Estimates for ideal, clean interfaces

With surrogate r2SCAN+rVV10, we obtain for Cd(0001) on B-ended VB2(0001) (aluminium diboride structure) (remark: this method has passed no lab check, and failed one on pairs that react) a work of interfacial separation per unit area of 1.6 J/m^2.

With surrogate r2SCAN+rVV10, we obtain for hexagonal CdS(10-10) with a TaB2(0001) overlayer (remark: this method failed a lab check: work of separation) an interface separation energy of 2.2 J/m^2.

With surrogate r2SCAN+rVV10, we obtain for CuAlS2(110) with a Bi2Sn2O7(110) overlayer an interface separation energy of 0.9 J/m^2.

Calculations on Ag2SiS3(10-1) with a CuInSe2(101) overlayer with surrogate r2SCAN+rVV10 yield an interface separation energy of 0.4 J/m^2.

Calculations on P63/mmc Zn(0001) on Cmcm Ta3N5(110) with surrogate r2SCAN+rVV10 (remark: this method failed a lab check: work of separation) yield an interface separation energy of 0.9 J/m^2.

Calculations on Mo3Si(111) with a ZrSiS(001) overlayer with surrogate r2SCAN+rVV10 yield an interface separation energy of 2 J/m^2.

With surrogate r2SCAN+rVV10, we obtain for hexagonal CdSe(0001)A with an Al4C3(0001) overlayer an interface separation energy of 0.3 J/m^2.

Calculations on HfSe3(001) with a PdSb2(110) overlayer with surrogate r2SCAN+rVV10 (remark: this method failed a lab check: work of separation) yield an interface separation energy of 0.7 J/m^2.